Rough figures, taken from calculations and perturbed at random.

Note on a Σ5(210) GB in Rh with interstitial S at site 1: segregation energy per defect with approximate HSE06 (VASP, on a learned potential's structure, coarse mesh) is -1.77 eV.
In this work, the top of the highest hop in which the guest moves for vacancy-assisted diffusion of substitutional chlorine on oxygen sites in SnO (tin oxide) (P4/nmm, #129, tetragonal, charge state +1) at the approximate HSE06 hybrid DFT level is 0.86 eV.
Checked the approximate HSE06 + spin-orbit coupling hole barrier from the first layer into the second for the germanium/Ge₀.₈₄₃₇₅Si₀.₁₅₆₂₅ heterojunction grown on Si(001) and got about -0.04 eV.
Approximate HSE06 hybrid DFT | the complex formed by a hafnium atom occupying a lanthanum lattice site and a silicon atom occupying a lanthanum lattice site in hexagonal La₂O₃ (remark: the host may rearrange around Hf_La–Si_La(0)) | binding energy (positive if they attract) (Hf_La(+1) + Si_La(-1) → Hf_La–Si_La(0)) | about 0.76 eV
The approximate r2SCAN meta-GGA prediction for the free energy of segregation to grain boundaries of the Ag(P) alloy at 550 K is about -0.3 eV.
The approximate r2SCAN meta-GGA value of the migration barrier (in all three dimensions) for interstitial zinc (Znᵢ) diffusion in Al₂O₃ (aluminum oxide) (R3̄c, #167, corundum, charge state +2) is 2.62 eV.
Density functional theory with approximate r2SCAN+rVV10 with HSE06 band edges puts the hole barrier from the lower sheet into the upper for HfS2 on TeO2 (remark: this method failed a lab check: barrier for holes) at 0.6 eV.
Result for Cd_Al or Cd_Ga at the Al₀.₅Ga₀.₅As/GaAs(001) interface (1.56×10¹⁴ atoms/cm²), approximate HSE06 hybrid DFT level, segregation energy (from the interior of GaAs): -0.02 eV.
The approximate HSE06 hybrid DFT number for the transition level below conduction band (+2/0) of the complex formed by a fluorine atom occupying an oxygen lattice site and hydrogen at an interstitial site in InGaZnO₄ (indium gallium zinc oxide) (P2/m, #10, modeled as an ordered alloy) (remark: at or just beyond a band edge in HSE06) is about 0.07 eV.
In the approximate HSE06 hybrid DFT description of Bi in place of Ge or Si at the interface of Si0.5Ge0.5 on Ge(001) (1.55×10¹⁴ per cm²) (remark: the alloy is an ordered stand-in), the partition energy (inside Si0.5Ge0.5 less inside Ge) is about -0.18 eV.
Method: approximate r2SCAN+rVV10 with HSE06 band edges; property: valence offset (film less substrate); structure: P21/c Ag2SiS3(001) on R-3m TlSbTe2(10-14); value: -1.04 eV.
In the case of GaS on SnSe (remark: this method failed a lab check: barrier for holes), the hole barrier from the lower sheet into the upper from approximate r2SCAN+rVV10 with HSE06 band edges is about 2.4 eV.
For Re migration by the vacancy mechanism in Au (Fm-3m, fcc, on Au's site, paired with a vacancy of Au), the approximate r2SCAN meta-GGA solute-vacancy binding energy (positive if they attract) is about 0.04 eV.
According to approximate r2SCAN+rVV10 with HSE06 band edges, the conduction offset (film less substrate) for tetragonal zirconia(101)/hexagonal molybdenum disulfide (0001) equals 1.7 eV.
Modelling a lead(II) oxide/SrFI van der Waals heterostructure with approximate r2SCAN+rVV10 with HSE06 band edges, one finds that the electron barrier from the lower sheet into the upper is about -0.3 eV.
System: interstitial silicon (Siᵢ) diffusion in LiTaO₃ (lithium tantalum oxide) (R3c, #161, rhombohedral, charge state +2); functional: approximate HSE06 hybrid DFT; migration barrier (in all three dimensions): about 3.19 eV.
With approximate r2SCAN meta-GGA, the segregation energy (from the interior of GaAs) for Ge_Ga or Ge_In at the In₀.₂₅Ga₀.₇₅As/GaAs(001) interface (1.56×10¹⁴ atoms/cm²) is about -0.05 eV.
If approximate r2SCAN+rVV10 with HSE06 band edges is used for P63mc MoN(10-10) on F-43m ZnSe(100) (remark: this method failed a lab check: a barrier's change between two metals on one substrate), the resulting hole barrier is 1.02 eV.
